This document contains no calculations or measurements, only machine-learned estimates of what each named method would give. Some random noise has been added.

The ML-estimated HSE06 data give the cluster binding energy (isolated neutral vacancy and dopants minus the neutral cluster) for a vacancy whose nearest neighbours include one Al and three S in silicon as 8.9 eV.
For germanium with Pd substituting for Ge sitting right next to Au on the Ge sublattice, ML-estimated HSE06 gives the pair binding strength (energy by which the neutral pair lies below its separate neutral constituents) as about 0.54 eV.
Evaluating the pair binding energy (energy of the isolated neutral defects minus that of the neutral pair) for a pair of adjacent defects in SiGe (F-43m) comprising Sn occupying one Si site and the Sn_Si substitutional defect with ML-estimated HSE06 gives about 0.01 eV.
ML-estimated HSE06 defect-defect binding energy for SiGe, ordered as zinc blende (the real alloy is random) with the Au-on-Ge substitution sitting right next to Sc at a site normally held by Si (remark: all defects neutral): about 1.6 eV.
For an extra N atom between lattice sites and F occupying one Ge site side by side in SiGe (F-43m) (remark: all defects neutral), the pair binding energy expected from ML-estimated HSE06 is 3.7 eV.
Q: What is the ML-estimated HSE06 total binding energy for the SbZn2V cluster in Si (remark: all defects neutral)? A: 5.3 eV.
Estimated binding energy (energy released when two neutral defects form a neutral pair) for the first-neighbour pair formed by a single S atom replacing Si and one F atom in an interstitial position in SiGe (ML-estimated HSE06): about 1.44 eV.
For a defect pair in Ge with P on a host lattice site next to an interstitial Cl atom, the neutral binding energy (referenced to the two isolated neutral defects, positive if pairing is favoured) at the ML-estimated HSE06 level of theory is 0.2 eV.
The complex binding energy (sum of the two neutral formation energies minus that of the neutral pair) that ML-estimated HSE06 assigns to the Te_Si substitutional defect immediately neighbouring the W_i defect in silicon is 0.5 eV.
The entry for the vacancy-centred SeAsV cluster in Si records the ML-estimated HSE06 total association energy (energy released when the vacancy and all dopants come together, all species neutral) as 4.6 eV.
Q: What is the ML-estimated HSE06 binding energy (neutral pair relative to its separate neutral parts, positive if bound) for the Au_Ge substitutional defect with Pt on the Ge sublattice as its nearest neighbour in SiGe? A: about 0.53 eV.
For Mn occupying one Si site immediately neighbouring B substituting for Ge in SiGe, ordered as zinc blende (the real alloy is random), the neutral-state binding energy expected from ML-estimated HSE06 is about 0.5 eV.
We report the ML-estimated HSE06 binding energy (separated minus paired, all defects neutral) for a pair of adjacent defects in silicon comprising a single Cr interstitial and Zn on a host lattice site as 2.26 eV.
